compound  theory  remark  φ_Bn [eV]
NiTe2–1L-MoS2 interface  ML-r2SCAN+rVV10 with HSE06 band edges  this method failed a lab check  0.54